Estimated by a model fitted to DFT

| Crystal | Symmetry | System | Theory | Result |
|---|---|---|---|---|
| zinc-blende GaAs | - | Sn-on-Ga substitution immediately neighbouring the F interstitial | surrogate HSE06 | binding energy (positive if they attract) (between neutral defects) 1.64 eV |
| wurtzite GaN | - | nearest-neighbour configuration of Na on the Ga sublattice and a single H interstitial | ML-estimated HSE06 | binding energy (positive if they attract) (between neutral defects) 4.42 eV |
| zinc-blende SiGe | F-43m | first-neighbour pair formed by one Na atom in an interstitial position and the B_Si substitutional defect, an ordered alloy | ML-HSE06 | charge-neutral pair binding energy 1.44 eV |
| 4H-SiC | - | one Be atom in place of a host Si atom directly beside one Ti atom in place of a host C atom | ML-HSE06 | binding energy of the -1 complex 2.1 eV |
| cassiterite (SnO2) | - | nearest-neighbour configuration of one In atom in place of a host Sn atom and the Ag-on-Sn substitution | surrogate HSE06 | binding energy of the -1 complex 0.39 eV |
| zinc-blende InP | - | O_P-F_i complex | ML-estimated HSE06 | reaction energy gain for O_P(+1) + F_i(-1) → O_P–F_i(0) 1.23 eV |
| baddeleyite-type HfO2 | - | Hf_O-Re_Hf complex | ML-HSE06 | binding energy, neutral complex from neutral partners 2.47 eV |
| aluminum nitride | - | complex of a substitutional Be impurity at the Al site and a vanadium interstitial defect | surrogate HSE06 hybrid DFT | E_bind (neutral defects, > 0 is attractive) 4.65 eV |
| β-Ga2O3 | - | extra K atom between lattice sites next to the Na interstitial | ML-predicted HSE06 | complex binding energy for total charge +2 -0.21 eV |
| zinc-blende ZnTe | - | Mn at an interstitial site in the first coordination shell of interstitial Cr | estimated HSE06 | binding energy (positive if they attract) (Cr_i(+1) + Mn_i(+1) → Cr_i–Mn_i(+2)) 0.12 eV |
| Hf0.5Zr0.5O2 in hafnia's polar orthorhombic form, with Hf and Zr in alternate (001) planes | - | Ca at a Zr site next to Y in place of one Zr atom | surrogate HSE06 | charge-conserving binding energy for Ca_Zr(-2) + Y_Zr(-1) → Ca_Zr–Y_Zr(-3) -0.31 eV |
| B3 AlAs | - | complex of a silicon atom occupying an aluminum site and strontium in place of one aluminum atom | ML-estimated HSE06 | binding energy (positive if they attract) (Si_Al(+1) + Sr_Al(-1) → Si_Al–Sr_Al(0)) 0.52 eV |
| cubic BAs | - | O_As substitution paired with an extra, interstitial Cu atom | ML-HSE06 | pair binding energy (O_As(0) + Cu_i(+1) → O_As–Cu_i(+1)) 0.71 eV |
| rutile TiO2 | P42/mnm | Ga at a Ti site next to substitutional Y on the Ti sublattice | ML-HSE06 | binding energy (positive if they attract) (between neutral defects) 0.61 eV |
| CaF2 | Fm-3m | Mg on Ca's site next to P on F's site | ML-HSE06 | neutral complex dissociation energy 0.89 eV |
| c-Si | - | chlorine interstitial complexed with a vanadium interstitial | ML-hybrid DFT (HSE06) | binding energy E_b (Fermi level in the middle of the gap, positive if bound) 0.67 eV |